Neural-network predictions for real and hypothetical materials (not first-principles results).

ML-r²SCAN run on La7Y2Sc7Au8O36 (P3_1) finished: electronic contribution to the dielectric constant from r2SCAN = 5.43
ML-r²SCAN run on LaGaGeH (P3m1), (0001) surface finished: surface energy = 0.69 J m-2
ML-r²SCAN with HSE06 band edges run on MgS (Fm-3m), Cu replacing Mg, growth conditions giving the lowest defect formation energy (remark: further charges may be stable) finished: formation energy for E_F in the middle of the band gap = 0.61 eV
ML-GGA-PBEsol run on SrPdGa3(110) slab (Cmcm) finished: electron work function = 3.84 eV